Estimates from a network trained on simulations for materials that may not exist

When intermetallic GaPdIn6 in P4/mmm, tetragonal is calculated with ML-r2SCAN, the longitudinal speed of sound is 3.05 km/s.
When Mn2RhPd2 in Cmmm is calculated with ML-r2SCAN, the predicted band gap with SOC is 0.00 eV.
We ran ML-r2SCAN on Ba3Ir2Bi4 in C2/m and found that its root mean square (RMS) electron velocity on the Fermi surface is 3.40 ×10⁵ m/s.
When Sr4PtSnS2 in P2/m is calculated with ML-r2SCAN, the reflectance at 450 nm is 26.5 %.
When lanthanum copper oxide (LaCu3O6) in P2_1/c, monoclinic is calculated with ML-r2SCAN, the elastic tensor component C11 is 190 GPa.
When hafnium zinc cobalt germanide (Hf8Zn4Co3Ge8) in P-6m2, hexagonal is calculated with ML-r2SCAN, the lateral contraction ratio ν is 0.253.
When Pd8Ag3Zn4Al5Ti10 in P1, triclinic is calculated with ML-r2SCAN, the ρ is 7.18 g/cm3.
We ran ML-r2SCAN+U and HSE06 on HfSbSi2N7 in P1, triclinic and found that its largest shear component of the piezoelectric strain tensor is 20.2 pC/N.
We ran ML-r2SCAN+U on Cu3Ni7Te6O22 in C2/c and found that its elastic modulus is 100 GPa.
When V2Co7CuPt8 in I4/mmm is calculated with ML-r2SCAN, the width of the hyperbolic frequency range is 0.000 eV.
We ran ML-r2SCAN+rVV10 on glassy Ta–Zr–O (27.1 at.% Ta, 1.7 at.% Zr and 71.2 at.% O) (remark: a learned potential made the glass) and found that its average cation CN is 5.68.
When I-42m Cu2CdSnS4(001) covered by P6_3/mmc PtSn(10-10) is calculated with ML-r2SCAN+rVV10 with HSE06 band edges (remark: this method failed a lab check), the hole Schottky barrier is 0.89 eV.
We ran ML-r2SCAN on ordered ZrCuSn0.5Si0.5As in P-4m2, tetragonal and found that its N(EF) is 0.150 per eV per atom.
We ran ML-r2SCAN on hafnium copper zinc nitride (Hf4CuZnN2) in P-6m2, hexagonal and found that its color coordinate L* is 74.9.
We ran ML-r2SCAN on Cr3VZr14Sb2P12 in Pm-3m, cubic and found that its density of states at the Fermi energy is 0.389 per eV per atom.
When ordered Al0.75Ga0.25Si6As in P2_1, monoclinic is calculated with ML-r2SCAN+rVV10, the Debye sound velocity vD is 5.05 km/s.
When lithium cobalt tin oxide (Li2CoSnO4) in P-1, triclinic is calculated with ML-r2SCAN with spin–orbit coupling, the CB spin splitting is 0.0 meV.
When Co2SbO4Cl in P2/c, monoclinic is calculated with ML-r2SCAN+U, the elastic tensor component C12 is 75 GPa.
We ran ML-r2SCAN on NaBSe2 in R-3m, rhombohedral and found that its elastic tensor component C33 is 32 GPa.
When SrVBi2O6 in P-1, triclinic is calculated with ML-r2SCAN+U, the predicted volume deformation potential of the band gap aV is 1.50 eV.
We ran ML-r2SCAN on Mn4Ti10Si4B3 in Immm, orthorhombic and found that its N(EF) is 0.490 per eV per atom.
When magnesium gallium oxide (Mg5Ga6O14) in C2, monoclinic is calculated with ML-r2SCAN, the predicted minimum direct band gap is 3.58 eV.
When RbTiTlVF6 in I4/mcm is calculated with ML-r2SCAN+U, the ab-plane hole mass is 34 m_0.
When intermetallic Zr3Ni4Bi in Im-3m, cubic is calculated with ML-r2SCAN+rVV10, the elastic modulus is 112 GPa.